Rough figures, taken from calculations and perturbed at random

approximate HSE06 gives the Ga_Si substitutional defect immediately neighbouring the Ni interstitial in silicon a binding energy (positive if they attract) (Fermi level at the conduction band's bottom) of -0.17 eV.

approximate HSE06 gives substitutional Ti on the Al site with C substituting for O as its nearest neighbour in α-Al2O3 (remark: C_O–Ti_Al(+4) may not be converged) a reaction energy gain for C_O(+3) + Ti_Al(+1) → C_O–Ti_Al(+4) of -1.12 eV.

approximate HSE06 predicts that a complex of the Cl-on-C substitution and N at a site normally held by C at nearest-neighbour separation in 4H-SiC has a binding energy evaluated at the conduction band's bottom of 0.3 eV.

approximate HSE06 predicts that Hf in place of one La atom paired with N at an O site in hexagonal La2O3 (remark: a level of Hf_La–N_O(-1) may be missing; a level of Hf_La(0) may be missing) has a binding energy (positive if they attract) (Hf_La(0) + N_O(-1) → Hf_La–N_O(-1)) of 0.57 eV.

approximate HSE06 gives a vacancy of O next to a vacancy of O in quartz (SiO2) (P3221) a reaction energy gain for v_O(0) + v_O(0) → v_O–v_O(0) of 0.5 eV.

approximate HSE06 predicts that the C_O-N_O complex in polar orthorhombic HfO2 (remark: C_O–N_O(+5) may not be converged; the host may rearrange around C_O(+6); C_O(+6) may not be converged) has a binding energy of the pair in charge state +5 of 2.47 eV.

approximate HSE06 predicts that the In_Ga-P_N pair in wurtzite GaN has a E_B (neutral) of -0.11 eV.

approximate HSE06 predicts that Ca occupying one Zr site adjacent to a single Ga atom replacing Zr in baddeleyite (ZrO2) (remark: the host may rearrange around Ca_Zr–Ga_Zr(+1); a lower state of Ca_Zr–Ga_Zr(+1) may be missing; the host may rearrange around Ca_Zr(0); the host may rearrange around Ga_Zr(+1)) has a binding energy (positive if they attract) (Ca_Zr(0) + Ga_Zr(+1) → Ca_Zr–Ga_Zr(+1)) of 1.25 eV.

approximate HSE06 gives N in place of one Te atom paired with N replacing a Te atom in sphalerite ZnTe a binding energy (Fermi level at mid-gap) of -0.73 eV.

approximate HSE06 gives the H_i-H_i pair in wurtzite AlN (P63mc) a fixed-charge binding energy for H_i(-1) + H_i(+1) → H_i–H_i(0) of 1.7 eV.

approximate HSE06 predicts that a Ga atom occupying a Ge site paired with a vacant O site in tetragonal GeO2 has an energy lowering upon pairing, Ga_Ge(-1) + v_O(0) → Ga_Ge–v_O(-1) of 0.47 eV.

approximate HSE06 gives a nearest-neighbor pair of a Sc_Mg substitution and Al replacing a Mg atom in MgO (Fm-3m) a pair binding energy at total charge +2 of -0.43 eV.

approximate HSE06 gives the Sc_Hf-W_Hf pair in Hf0.5Zr0.5O2 in hafnia's polar orthorhombic form, with Hf and Zr in alternate (001) planes (remark: some electrons of Sc_Hf–W_Hf(-5) may be the host's own; some electrons of W_Hf(-4) may be the host's own) a binding energy (positive if they attract) (Sc_Hf(-1) + W_Hf(-4) → Sc_Hf–W_Hf(-5)) of -0.6 eV.

approximate HSE06 predicts that an extra O atom between lattice sites adjacent to Ga substituting for In in bixbyite In2O3 has a binding energy of the complex formed via Ga_In(0) + O_i(+1) → Ga_In–O_i(+1) of 0.7 eV.

approximate HSE06 predicts that substitutional Al on the Ge sublattice next to interstitial H in germanium has a complex binding energy with E_F at the valence band's top of 0.94 eV.

approximate HSE06 predicts that the first-neighbour pair formed by F at a site normally held by O and substitutional Zr on the Sc site in bixbyite Sc2O3 has a binding energy, neutral complex from neutral partners of 0.41 eV.

approximate HSE06 gives Sn occupying one In site adjacent to the H_i defect in In0.5Ga0.5As, with In and Ga in alternate (001) planes (the real alloy is mostly random) a complex binding energy, Sn_In(+1) + H_i(+1) + 2 e⁻ → Sn_In–H_i(0) of 0.41 eV.

approximate HSE06 gives the first-neighbour pair formed by the H interstitial and substitutional Ti on the Ga site in β-Ga2O3 (C2/m) a binding energy (positive if they attract) (between neutral defects) of 0.2 eV.

approximate HSE06 gives Hf at a Si site paired with an O_N substitution in β-Si3N4 (remark: the host may rearrange around O_N(0)) a binding energy for all-neutral constituents of 1.14 eV.

approximate HSE06 gives the first-neighbour pair formed by the Be-on-B substitution and Be occupying one B site in bulk hexagonal BN a charge-conserving binding energy for Be_B(0) + Be_B(0) → Be_B–Be_B(0) of 0.68 eV.

approximate HSE06 predicts that the Mg_Al-Sr_La complex in rhombohedral LaAlO3 (R-3c) (remark: the host may rearrange around Mg_Al–Sr_La(+1)) has an energy released by the reaction Mg_Al(+1) + Sr_La(0) → Mg_Al–Sr_La(+1) of 0.83 eV.

approximate HSE06 gives C on P's site next to Se on P's site in zinc-blende InP (F-43m) a binding energy with the Fermi level at the conduction band's bottom of 0.25 eV.

approximate HSE06 predicts that Mg substituting for Ti paired with a single Nb atom replacing Ti at nearest-neighbour distance in anatase (TiO2) has a neutral complex dissociation energy of 2.07 eV.

approximate HSE06 gives the first-neighbour pair formed by the V_Sn defect and a vacancy left by a missing O atom in rutile SnO2 (remark: v_O–v_Sn can rearrange into a lower defect; v_Sn can rearrange into a lower defect) a binding energy (positive if they attract) (v_O(+2) + v_Sn(-3) → v_O–v_Sn(-1)) of 4.39 eV.